Machine-learning estimates, not calculations

Calculations on Sb on Si's site next to Sn on Si's site in α-quartz SiO2 (P3221) with ML-estimated HSE06 hybrid DFT yield an association energy (> 0 is attractive) for (Sb_Si–Sn_Si)′ formed from Sb_Si′ + Sn_Si× of 0.6 eV.
With surrogate HSE06 hybrid DFT, we obtain for Be on Ga's site next to interstitial N in CuAu-I ordered InGaAs2 (P-4m2) (an ordered alloy) an association energy (> 0 is attractive) for (Be_Ga–Nᵢ)× formed from Be_Ga′ + Nᵢ• of 0.93 eV.
With ML-predicted HSE06 hybrid DFT, we obtain for an O monovacancy neighboring a B dopant on an Al site in rhombohedral LaAlO₃ an association energy (> 0 is attractive) for (B_Al–V_O)•• formed from B_Al× + V_O•• of 0.93 eV.
Calculations on the Fe interstitial neighboring a Be dopant on an In site in bixbyite In₂O₃ (No. 206) with surrogate HSE06 hybrid DFT yield an association energy (> 0 is attractive) for (Be_In–Feᵢ)× formed from Be_In′ + Feᵢ• of 1.3 eV.